Machine-learning estimates for materials that may not exist:

Formula	Space group	Case	Method	Remark	Result
AuSn electrode on a-ZrO2, interfacial oxygen 7 nm⁻²	-	-	ML-r2SCAN	a learned potential made the glass	unrelaxed work of separation 2.90 J/m²
SrZr0.75Hf0.25O3/Ba0.5Sr0.5Zr0.75Sn0.25O3 heterostructure, strained to AgNbO3 (001)	-	-	an ML model of a dielectric-dependent hybrid+SOC	this method failed a lab check	electron barrier from the first layer into the second 0.05 eV
amorphous hafnium aluminum silicon lanthanum oxynitride (Hf0.34Al0.31Si0.29La0.06O0.726N0.726)	-	-	ML-r2SCAN with HSE06's shift	a learned potential made the glass; this method failed a lab check	predicted Tauc gap 3.97 eV
monoclinic O6Sn2V	C2/m, no. 12	-	ML-HSE06	-	electronic permittivity 4.87
monoclinic Cr4Sr3V2	C2/m, no. 12	-	ML-r2SCAN	-	predicted band gap 0.00 eV
monoclinic Hg5Mg4Te15Zn6	C2/m, no. 12	-	ML-r2SCAN+rVV10	-	shear modulus 16.2 GPa
rhombohedral Bi3O6Sc	R-3, no. 148	silicon-on-bismuth substitution, in the growth that favours it most	ML-r2SCAN with HSE06 band edges	further charges may be stable	formation energy with Fermi level in mid gap 1.84 eV
LaTh3TeSe2N	Cm	-	ML-r2SCAN+rVV10	-	bulk modulus 94 GPa
Pm-3m AuZn(100) on P3221 SiO2(10-11), fit 2	-	-	ML-r2SCAN+rVV10	this method failed a lab check	work of separation 2.06 J/m²
triclinic Ca2Cl12Cs3MnTlZn	P-1, no. 2	-	ML-HSE06	-	predicted band gap 4.61 eV
Ba2B5O9(OH)	P21/c	-	ML-r2SCAN and HSE06	-	static dielectric constant 8.1
film of NbSi2 on ZnTe(001)	-	-	ML-r2SCAN with HSE06 band edges	this method failed a lab check	electron barrier 1.30 eV
P63/mmc Ti(0001) on P-3m1 SrZn2As2(0001)	-	-	ML-r2SCAN+rVV10	this method failed a lab check	work of separation 2.59 J/m²
orthorhombic CaFe4Sc	Cmmm, no. 65	-	ML-r2SCAN	-	shear modulus 45.9 GPa
Tl7S5F11	C2	F and S on each other's sites, charge: 0	ML-r2SCAN	-	energy to exchange two nearby atoms 1.11 eV
monoclinic TaAs2(20-1)/cubic K2Se(110) interface	-	-	ML-r2SCAN+rVV10 with HSE06 band edges	this method failed a lab check	electron barrier 1.07 eV